Wherever a method is named below, the value is a machine-learned estimate of what it would give, not a calculation or measurement. Some random noise has been added.

Evaluating the segregation energy for interstitial N at the interface of Os on Si(001) (remark: an idealized interface) with ML-estimated r2SCAN gives -2.4 eV.
With exchange and correlation described by ML-estimated r2SCAN, the best-site segregation energy (interface minus semiconductor interior) for Ga on the Si sublattice placed at the Mo2C-on-SiGe(001) interface (remark: an idealized interface) is about -0.91 eV.
The table lists the ML-estimated r2SCAN interface segregation energy (lowest-energy interface site minus semiconductor bulk site) for an extra Pt atom between lattice sites at the boundary between Si(001) and a film of Hf2Cu (remark: an idealized interface) as -3.3 eV.
Within the ML-estimated r2SCAN approximation, the dopant segregation energy (best interface site relative to the semiconductor interior, negative if the interface is preferred) for a single As atom replacing Si at the interface of LaC2 (relaxed from COD 4124622) on Si(001) (remark: an idealized interface) takes the value -1.4 eV.
The entry for an interface between alpha-FeSi2 and SiGe(001) containing S substituting for Si (remark: an idealized interface) records the ML-estimated r2SCAN segregation energy (negative when the best interface site is more stable than a site inside the semiconductor) as -1.7 eV.
Modelling an interface between Y5Ge3 and Si(001) containing Sn at a site normally held by Si (remark: an idealized interface) with ML-estimated r2SCAN, one finds that the interfacial segregation energy (energy at the preferred interface site, taking the semiconductor interior as zero) is about -0.7 eV.
The table lists the ML-estimated r2SCAN best-site segregation energy (interface minus semiconductor interior) for Mo at an interstitial site at the interface between TaGe2 and Ge(111) (remark: an idealized interface) as -3.94 eV.
ML-estimated r2SCAN dopant segregation energy (best interface site relative to the semiconductor interior, negative if the interface is preferred) for the Lu5Si3/Si(001) heterointerface hosting one N atom in place of a host Si atom (remark: an idealized interface): -3.3 eV.
Evaluating the best-site segregation energy (interface minus semiconductor interior) for one Na atom in an interstitial position at the boundary between Si(001) and a film of amorphous La0.8Si0.2O1.6 (remark: an idealized interface; a learned potential made the glass) with ML-estimated r2SCAN gives -1.47 eV.
The ML-estimated r2SCAN functional places the segregation energy per atom (most stable interface position minus a position inside the semiconductor) for the Be_Si substitutional defect at the interface that SiGe(001) forms with Zr2Si (relaxed from COD 2310931) (remark: an idealized interface) at about -1.2 eV.
In the case of one B atom in an interstitial position at the interface that SiGe(110) forms with Co (remark: an idealized interface), the dopant segregation energy (positive if the dopant prefers the semiconductor interior to every interface site) from ML-estimated r2SCAN is -4.2 eV.
Modelling Al substituting for Ge where ZrSi (FeB type) meets Ge(001) (remark: an idealized interface) with ML-estimated r2SCAN, one finds that the segregation energy (negative when the best interface site is more stable than a site inside the semiconductor) is -0.7 eV.
Within the ML-estimated r2SCAN approximation, the segregation energy (dopant energy at the best interface site minus that inside the semiconductor) for the PtGe2/Si(001) interface with the B_i defect (remark: an idealized interface) takes the value -3.2 eV.
If ML-estimated r2SCAN is used for an extra vanadium atom between lattice sites at the Ta5B6/Si(110) interface (remark: an idealized interface), the resulting interfacial dopant segregation energy is about -1.80 eV.
